Surrogate-model predictions

| Crystal | Functional | Remark | Ideal work of separation [J m⁻²] |
|---|---|---|---|
| Ru₂Si(001)/MnF₂(100) | ML-predicted r²SCAN+rVV10 | this method failed a lab check: work of separation | 0.84 |
| P63/m Nb3Te4(10-10) on P42/mnm IrO2(100) | ML-predicted r²SCAN+rVV10 | - | 2.21 |
| PdGe(101)/Y₄C₅(010) | ML-predicted r²SCAN+rVV10 | - | 2.37 |
| Li₂S(110)/RbTmS₂(0001) | ML-predicted r²SCAN+rVV10 | - | 0.2 |
| CoAl(110) on AlN(11−20) (wurtzite structure) | ML-predicted r²SCAN+rVV10 | this method failed its lab check | 2.02 |
| Pd(111)/Si(111) | ML-predicted r²SCAN+rVV10 | this method failed a lab check: work of separation | 4.03 |
| Cr₃C₂(001)/Ge(110) | ML-predicted r²SCAN+rVV10 | this method failed a lab check: work of separation | 3.15 |
| R-3 CaPtF6(01-12) on P63mc ZnO(11-20) | ML-predicted r²SCAN+rVV10 | - | 0.96 |
| FePt(101)/CoGa(111) | ML-predicted r²SCAN+rVV10 | - | 3.72 |
| Fm-3m CoSi2(110) on C2/c Ta6S(100) | ML-predicted r²SCAN+rVV10 | - | 3.87 |
| Pm-3m MgAu(111) on C2221 BaNb2O6(021) | ML-predicted r²SCAN+rVV10 | this method failed a lab check: work of separation | 0.97 |
| TaO₂(110)/NiSb(101̄1) | ML-predicted r²SCAN+rVV10 | - | 1.28 |